Estimates for ideal, clean interfaces

estimated r2SCAN+rVV10 predicts that a hexagonal TaB$_2$ (10$\bar{1}$2)/cubic BaF$_2$ (110) junction (remark: this method failed a lab check: work of separation) has a work of separation of 1.14 J/m².
estimated r2SCAN+rVV10 gives a full-Heusler Co$_2$MnAl (100)/P-Ti$_3$AlC (100) junction a work of separation of 5.21 J/m².
estimated r2SCAN+rVV10 gives a pyrite CuS$_2$ (110)/face-centered cubic Al (110) junction a work of separation of 2.6 J/m².
estimated r2SCAN+rVV10 gives Pm-3m YbPd(111) on R-3m RbTmO2(10-11) (remark: this method failed a lab check: work of separation) a work of separation of 1.1 J/m².
estimated r2SCAN+rVV10 gives a rhombohedral KNdS$_2$ (10$\bar{1}$4)/orthorhombic Sr$_2$In$_2$O$_5$ (100) junction a work of separation of 1.2 J/m².
estimated r2SCAN+rVV10 predicts that an orthorhombic Ru$_5$Si$_3$ (010)/rhombohedral LaAlO$_3$ (01$\bar{1}$2) junction (remark: this method failed a lab check: work of separation) has a work of separation of 1.49 J/m².
estimated r2SCAN+rVV10 predicts that Ir(001) on VB(111) (CrB structure) (remark: this method has passed no lab check, and failed one on pairs that react) has a work of separation of 6.19 J/m².
estimated r2SCAN+rVV10 gives P4/mmm FeNi(100) on I4/mmm Pt2Si(100) a work of separation of 3.49 J/m².
estimated r2SCAN+rVV10 gives F-43m InAs(100) on I-42d AgAlSe2(101) a work of separation of 0.87 J/m².
estimated r2SCAN+rVV10 gives an orthorhombic perovskite SrNbO$_3$ (100)/cubic AgCl (110) junction (remark: this method failed a lab check: work of separation) a work of separation of 1.65 J/m².
estimated r2SCAN+rVV10 predicts that an orthorhombic AuSn$_4$ (001)/tetragonal Sr$_4$As$_2$O (001) junction (remark: this method failed a lab check: work of separation) has a work of separation of 1.03 J/m².
estimated r2SCAN+rVV10 gives a monoclinic MoTe$_2$ (001)/cubic HfO$_2$ (111) junction (remark: this method failed a lab check: work of separation) a work of separation of 0.42 J/m².
estimated r2SCAN+rVV10 gives a trigonal Ti$_3$O (10$\bar{1}$0)/orthorhombic PbBr$_2$ (001) junction (remark: this method failed a lab check: work of separation) a work of separation of 1.55 J/m².
estimated r2SCAN+rVV10 gives I4/mmm Pt2Si(101) on Pm-3m ErMg(110) a work of separation of 3.54 J/m².
estimated r2SCAN+rVV10 predicts that an α-Ga (100)/SiO$_2$ (110) (I$\bar{4}$2d) junction (remark: this method failed a lab check: work of separation) has a work of separation of 1.1 J/m².
estimated r2SCAN+rVV10 predicts that Fm-3m Ir(111) on Cmcm YGe(010) has a work of separation of 3.91 J/m².